- Dy2TiO5 in P21/c: ML-DFT-r2SCAN incompressibility 125 GPa
- IrBi4 in P4/nbm: ML-r2SCAN+rVV10 unscreened plasma frequency 3.7 eV
- Sc4Ir3(001) surface in I4/mmm: ML-DFT-r2SCAN work function 3.3 eV
- NaAuI4 in P21/c: ML-r2SCAN+rVV10 m_h 1.6 m_0
- MgCuGe2As4 in Fmm2: ML-DFT-r2SCAN formation energy per atom -0.2 eV/atom
- hafnia (HfO2) in P42/mnm, (100) facet, from the bulk band edges: ML-DFT-HSE06 VBM depth below vacuum 8.9 eV
- MnHf15O32 in P1: ML-DFT-r2SCAN ion-clamped dielectric constant (r²SCAN) 4.9
- La(111) on AlN(11−20) (wurtzite structure): ML-r2SCAN+rVV10 with HSE06 band edges n-type barrier height 2.4 eV